- monoclinic Ca2GaGeN [P21/m]: ML-r²SCAN rigidity modulus 40.6 GPa